Estimates only: a machine-learned model predicted what each named method would give, and no value below is a calculation or measurement. Some random noise has been added.

The ML-r²SCAN data give the dopant segregation energy for an extra gold atom between lattice sites at the Ge(111) face beneath a layer of TaSi<sub>2</sub> (remark: an idealized interface) as about -2.34 eV.
In this work, the binding energy (positive if they attract) (between neutral defects) for a substitutional Ga impurity paired with a substitutional Co impurity (Ga_Ge–Co_Ge) in diamond-cubic germanium at the ML-HSE06 level is 0.21 eV.
The pair binding energy (positive if bound) for neutral defects for a pair made of a substitutional vanadium impurity and a F interstitial defect in diamond-cubic Ge (No. 227), according to ML-HSE06, is about 2.4 eV.
ML-HSE06 | a Zr atom occupying a Si lattice site neighboring an Al atom occupying a Si lattice site in zinc-blende Si0.5Ge0.5 (modeled as an ordered alloy) | E_bind (neutral defects, energy cost of separating the pair) | 0.58 eV
Using ML-r²SCAN, we find that the bulk-to-interface transfer energy (dopant energy at the best interface site minus that in the semiconductor) for one scandium atom in an interstitial position placed at the Ca-on-Si(111) interface (remark: an idealized interface) is -1.9 eV.
For reference, the ML-HSE06 binding energy E<sub>b</sub> (neutral defects, positive means attraction) for Li on Ge's site next to vanadium on Si's site in zinc-blende SiGe (F-43m, an ordered alloy) is 3.05 eV.
With exchange and correlation described by ML-HSE06, the cumulative binding energy for a single ZnCV defect in α-germanium (remark: all defects neutral) is 1.1 eV.
